Surrogate-model predictions

Q: What does ML-r2SCAN+rVV10 give for Fm-3m NbN(100) on Fd-3m LiGa(111)?
A: The work of separation per unit area is 1.3 J m⁻².

Task: estimate the ML-r2SCAN+rVV10 result for cubic Fe(100) on an orthorhombic CaAg(111) substrate.
Answer: work of separation per unit area 2.12 J m⁻²

Q: What does ML-r2SCAN+rVV10 give for tetragonal PdHg(101) on an orthorhombic YGe3(021) substrate?
A: The work of separation per unit area is 2.09 J m⁻².

Q: What does ML-r2SCAN+rVV10 give for 413 MAX phase AlTi4N3(0001) on a marcasite-type NiSb2(110) substrate?
A: The work of separation per unit area is 3.95 J m⁻².

Q: What does ML-r2SCAN+rVV10 give for trigonal CaO2H2(0001) on a hexagonal WS2(0001) substrate?
A: The work of separation per unit area is 0.27 J m⁻².

Task: estimate the ML-r2SCAN+rVV10 result for tetragonal TaTe4(100) on an orthorhombic VB(010) substrate.
Answer: work of separation per unit area 2.29 J m⁻²

Task: estimate the ML-r2SCAN+rVV10 result for cubic CdSe(110) on a cubic GaP(110) substrate.
Answer: work of separation per unit area 0.5 J m⁻²

Q: What does ML-r2SCAN+rVV10 give for hexagonal Ti2AlC(0001) on a tetragonal Cr5B3(112) substrate?
A: The work of separation per unit area is 5.09 J m⁻².

Task: estimate the ML-r2SCAN+rVV10 result for cubic LuNiSb(110) on a hexagonal NaO(10-10) substrate.
Answer: work of separation per unit area 2.09 J m⁻²

Task: estimate the ML-r2SCAN+rVV10 result for L12 NbIr3(111) on a trigonal Ta2C(01-11) substrate.
Answer: work of separation per unit area 4.55 J m⁻²

Q: What does ML-r2SCAN+rVV10 give for cubic Na2S(110) on a cubic CdTe(100) substrate?
A: The work of separation per unit area is 0.57 J m⁻².

Q: What does ML-r2SCAN+rVV10 give for orthorhombic Ca3GeO(011) on a trigonal SnSe2(0001) substrate?
A: The work of separation per unit area is 1.67 J m⁻².